Estimated by a model fitted to DFT

rhombohedral MoS2(0001)/orthorhombic Bi2TeO5(100) stack | ML-estimated r2SCAN+rVV10 | separation work 0.35 J m-2
cubic ScSe(100)/hexagonal VB2(10-12) stack | ML-estimated r2SCAN+rVV10 | separation work 2.21 J m-2
Pm-3m YbHg(100) on P-31c Ti3O(10-11) | ML-estimated r2SCAN+rVV10 | separation work 2.68 J m-2
hexagonal Zr(10-11)/columbite MgNb2O6(100) stack | ML-estimated r2SCAN+rVV10 (remark: this method failed a lab check: work of separation) | separation work 2.2 J m-2
P6/mmm HfB2(10-11) on Pm-3m RuAl(100) | ML-estimated r2SCAN+rVV10 | separation work 5.87 J m-2
trigonal NiTe2(0001)/cubic PrB6(111) stack | ML-estimated r2SCAN+rVV10 | separation work 0.7 J m-2
orthorhombic NbB(111)/X1-La2SiO5(010) stack | ML-estimated r2SCAN+rVV10 (remark: this method failed a lab check: work of separation) | separation work 1.53 J m-2
Fm-3m Ag(100) on Pm-3n V3Si(100) | ML-estimated r2SCAN+rVV10 | separation work 2.59 J m-2
trigonal NiTe2(0001)/bcc W(110) stack | ML-estimated r2SCAN+rVV10 | separation work 2.35 J m-2
Fm-3m Au(100) on P21/m TiS3(001) | ML-estimated r2SCAN+rVV10 (remark: this method failed a lab check: work of separation) | separation work 0.71 J m-2
tetragonal Zr5Te4(110)/trigonal Ti2O(0001) stack | ML-estimated r2SCAN+rVV10 | separation work 2.3 J m-2
cubic Fe(110)/cubic TiN(100) stack | ML-estimated r2SCAN+rVV10 | separation work 2.9 J m-2
Pmmn Cu3Sn(100) on P-3m1 SrMg2Sb2(0001) | ML-estimated r2SCAN+rVV10 (remark: this method failed a lab check: work of separation) | separation work 0.95 J m-2
bcc Cs(111)/trigonal Ag2BaS2(0001) stack | ML-estimated r2SCAN+rVV10 (remark: this method failed a lab check: work of separation) | separation work 0.45 J m-2
I4/mcm V5Si3(101) on Fm-3m Al(110) | ML-estimated r2SCAN+rVV10 | separation work 3.3 J m-2
La(001)/CeO2(111) stack | ML-estimated r2SCAN+rVV10 (remark: this method failed a lab check: a work of adhesion's change between two substrates) | ideal work of separation (W_sep) 2.35 J m-2
Fm-3m InTe(100) on Pnma NiSi(111) | ML-estimated r2SCAN+rVV10 | separation work 1.62 J m-2
F-43m GaP(110) on P21/m PbTi3O7(100) | ML-estimated r2SCAN+rVV10 | separation work 0.91 J m-2
tetragonal NbP(001)/cubic ZrRu(100) stack | ML-estimated r2SCAN+rVV10 | separation work 5.94 J m-2
half-Heusler LiZnN(110)/trigonal SiO2(10-11) stack | ML-estimated r2SCAN+rVV10 | separation work 2.03 J m-2
I4/mmm NbPd3(001) on Fdd2 Ba3P4(010) | ML-estimated r2SCAN+rVV10 (remark: this method failed a lab check: work of separation) | separation work 2.04 J m-2
tetragonal Nb3Si2(100)/monoclinic TaTe2(20-1) stack | ML-estimated r2SCAN+rVV10 | separation work 1.97 J m-2
P63/mcm Sc5Ge3(0001) on P-3m1 La2O2Se(0001) | ML-estimated r2SCAN+rVV10 (remark: this method failed a lab check: work of separation) | separation work 1.47 J m-2
cubic LaNi2(100)/α-B6O(01-12) stack | ML-estimated r2SCAN+rVV10 (remark: this method failed a lab check: work of separation) | separation work 3.84 J m-2